Within ML-r2SCAN+rVV10, Ba4Bi2O in P21/m, No. 11 is found to have an electron effective mass of 0.201 mₑ.
Within ML-r2SCAN with HSE06 band edges, Cu_Mg in Li2MgBr4 in Cmmm, No. 65 (remark: further charges may be stable) is found to have a (0/−1) CTL above the VBM of 2.73 eV.